Estimated by a model fitted to DFT

Crystal; Functional; Remark; Work of separation [J/m^2]
Fd-3m LiGa(111) on Pm-3m AuZn(100); ML-estimated r2SCAN+rVV10; -; 1.8
orthorhombic Ru5Si3 (010) with an orthorhombic HfGe2 (010) overlayer; ML-estimated r2SCAN+rVV10; -; 3.43
Pt3Sn (111)/NaTaO3 (120) (orthorhombic perovskite structure) stack; ML-estimated r2SCAN+rVV10; this method failed a lab check: a work of adhesion's change between two substrates; 0.91
monoclinic Y2Si2O7 (110) with a cubic ScRh3 (110) overlayer; ML-estimated r2SCAN+rVV10; this method failed a lab check: work of separation; 1.31
cubic NbIr3 (110) with a cubic LaS (100) overlayer; ML-estimated r2SCAN+rVV10; -; 2.84
hexagonal YCu5 (0001) with an orthorhombic Cu2SnTe3 (010) overlayer; ML-estimated r2SCAN+rVV10; -; 1.7
orthorhombic Y3Ge5 (010) with an orthorhombic Hf3AlN (010) overlayer; ML-estimated r2SCAN+rVV10; -; 2.92
hexagonal PdTe (10-10) with a hexagonal V2GaC (10-10) overlayer; ML-estimated r2SCAN+rVV10; -; 1.23
trigonal MgCl2 (0001) with a cubic ThN (110) overlayer; ML-estimated r2SCAN+rVV10; this method failed a lab check: work of separation; 0.47
Cmcm Fe3Al2Si4(010) on P3121 GeO2(01-11); ML-estimated r2SCAN+rVV10; this method failed a lab check: work of separation; 2.7
hexagonal K3Sb (10-11) with a cubic TaN (100) overlayer; ML-estimated r2SCAN+rVV10; this method failed a lab check: work of separation; 0.57
Mg (0001)/Mg-ended MgB2 (0001) (aluminium diboride structure) stack; ML-estimated r2SCAN+rVV10; this method has passed no lab check, and failed one on pairs that react; 1.48
cubic VRh3 (111) with a cubic Ca (111) overlayer; ML-estimated r2SCAN+rVV10; -; 2.7
P42/mnm NiF2(100) on Fm-3m BaS(100); ML-estimated r2SCAN+rVV10; -; 0.76
P63/mmc Zn(0001) on P42/mnm ZnF2(100); ML-estimated r2SCAN+rVV10; this method failed a lab check: work of separation; 0.44
tetragonal Sr2TiO4 (001) with a trigonal BaSb2O6 (10-12) overlayer; ML-estimated r2SCAN+rVV10; -; 1.19
rhombohedral RbLaO2 (0001) with a cubic Cu (110) overlayer; ML-estimated r2SCAN+rVV10; this method failed a lab check: work of separation; 0.44
rhombohedral KTbS2 (10-14) with a tetragonal Si3Ge (210) [diamond structure (310)] overlayer; ML-estimated r2SCAN+rVV10; -; 0.82
P-3m1 MgBe2N2(0001) on F-43m AlSb(111)A; ML-estimated r2SCAN+rVV10; -; 0.6
trigonal TiS2 (0001) with a rhombohedral PdCoO2 (0001) overlayer; ML-estimated r2SCAN+rVV10; this method failed a lab check: work of separation; 2.75
P6/mmm HfB2(10-11) on Fm-3m NaI(100); ML-estimated r2SCAN+rVV10; this method failed a lab check: work of separation; 0.81
trigonal Ta2C (0001) with a W (110) [Im-3m] overlayer; ML-estimated r2SCAN+rVV10; -; 6.04
Cmce LaOS(201) on Fm-3m CaSe(100); ML-estimated r2SCAN+rVV10; -; 0.74
rhombohedral NaInS2 (10-11) with a rhombohedral GeTe (11-20) overlayer; ML-estimated r2SCAN+rVV10; -; 0.41
cubic NdMg2 (110) with an orthorhombic FeAl6 (100) overlayer; ML-estimated r2SCAN+rVV10; -; 2.41
cubic CsF (100) with an orthorhombic Cu3Al (021) overlayer; ML-estimated r2SCAN+rVV10; this method failed a lab check: work of separation; 0.71
P42/mnm MoO2(100) on Cmc21 Ge2ON2(110); ML-estimated r2SCAN+rVV10; this method failed a lab check: work of separation; 2
tetragonal CaGeN2 (001) with a tetragonal W2B (001) overlayer; ML-estimated r2SCAN+rVV10; this method failed a lab check: work of separation; 3.95
Ni (111)/CaTiO3 (100) (orthorhombic perovskite structure) stack; ML-estimated r2SCAN+rVV10; this method failed a lab check: a work of adhesion's change between two substrates; 1.25
orthorhombic Y4C5 (010) with an orthorhombic Hf3AlN (010) overlayer; ML-estimated r2SCAN+rVV10; -; 3.66
cubic CsCl (110) with an orthorhombic CaAg (001) overlayer; ML-estimated r2SCAN+rVV10; this method failed a lab check: work of separation; 0.61
cubic GaN (110) with an orthorhombic YScO3 (001) overlayer; ML-estimated r2SCAN+rVV10; -; 2.54